Estimated by a model fitted to DFT

ML-predicted HSE06 run on monoclinic HfO2 (space group P21/c), N_O-K_i complex finished: pair binding energy at total charge +3 = -0.29 eV